At the ML-r²SCAN level, tetragonal Al7GaSi2O16 in No. 136 shows a slope of Eg versus pressure of 40 meV/GPa.